Rough figures, taken from calculations and perturbed at random

We ran approximate HSE06 on a nearest-neighbor Zr_Hf–Hᵢ pair in monoclinic HfO₂ and found that its binding energy (positive if they attract) (Fermi level at the host's own trapped hole's level) is 0.02 eV.
When a nearest-neighbor N_O–N_O pair in hafnon (HfSiO₄) is calculated with approximate HSE06 (remark: the host may rearrange around N_O–N_O(+3)), the binding energy (positive if they attract) (N_O(+1) + N_O(+2) → N_O–N_O(+3)) is 3.58 eV.
When migration of the molybdenum interstitial in wurtzite GaN (+2 charge state, unpaired electrons: 2) is calculated with approximate r²SCAN, the migration barrier (within the (0 0 1) plane) is 1.46 eV.
We ran approximate HSE06 on C on O's site next to a vacancy of O in alpha-Al2O3 [R-3c] and found that its binding energy (positive if they attract) (C_O(-1) + v_O(0) → C_O–v_O(-1)) is 0.15 eV.
We ran approximate HSE06 on a nearest-neighbor Sb_Si–Te_Si pair in diamond cubic Si [Fd-3m, No. 227] and found that its binding energy (positive if they attract) (Sb_Si(+1) + Te_Si(+1) → Sb_Si–Te_Si(+2)) is 0.08 eV.
When a nearest-neighbor Nb_Zr–Sr_Zr pair in m-ZrO₂ is calculated with approximate HSE06 (remark: the host may rearrange around Nb_Zr–Sr_Zr(+2); a lower state of Nb_Zr–Sr_Zr(+2) may be missing; the host may rearrange around Sr_Zr(+2)), the binding energy (positive if they attract) (Fermi level at the host's own trapped hole's level) is -0.27 eV.
We ran approximate HSE06 on migration of the tin interstitial in β-Si₃N₄ (+2 charge state) and found that its migration barrier (along [0 0 1]) is 0.31 eV.
We ran approximate HSE06 on In on Ga's site next to In on Ga's site in zinc-blende GaAs [F-43m] and found that its binding energy (positive if they attract) (Fermi level at the valence band's top) is -0.17 eV.
We ran approximate HSE06 on a nearest-neighbor Ti_Si–Cᵢ pair in 4H-SiC [P6₃mc, No. 186] and found that its binding energy (positive if they attract) (between neutral defects) is 1.43 eV.
When a nearest-neighbor Sn_Si–Naᵢ pair in α-quartz SiO₂ is calculated with approximate HSE06, the transition level above valence band (+1/0) is 4.7 eV.
We ran approximate HSE06 on a nearest-neighbor Ge_Y–Si_Y pair in C-type Y₂O₃ (remark: the host may rearrange around Ge_Y–Si_Y(+4)) and found that its binding energy (positive if they attract) (Ge_Y(+1) + Si_Y(+2) + h⁺ → Ge_Y–Si_Y(+4)) is 0.74 eV.
We ran approximate HSE06 on a nearest-neighbor F_O–V_La pair in rhombohedral AlLaO₃ and found that its transition level above valence band (+1/0) is 0.15 eV.
When P on Ge's site next to P on Ge's site in diamond-cubic Ge [Fd-3m] is calculated with approximate HSE06, the transition level above valence band (+2/+1) is -0.03 eV.
When a nearest-neighbor Ta_Sn–V_O pair in rutile SnO₂ is calculated with approximate HSE06, the binding energy (positive if they attract) (between neutral defects) is -0.51 eV.
We ran approximate HSE06 on a nearest-neighbor F_O–N_O pair in α-quartz GeO₂ (remark: the host may rearrange around F_O–N_O(+3); F_O–N_O(+3) may not be converged; F_O–N_O(+1) has rearranged away from the named sites) and found that its transition level above valence band (+3/+1) is 0.71 eV.
When a nearest-neighbor Hf_Ga–S_O pair in monoclinic Ga₂O₃ is calculated with approximate HSE06, the binding energy (positive if they attract) (Hf_Ga(+1) + S_O(+2) → Hf_Ga–S_O(+3)) is -1.2 eV.